{"formula": "Cr5Se6S2", "sg": "Immm", "xc": "ML-DFT-r2SCAN", "shear modulus [GPa]": 37.7}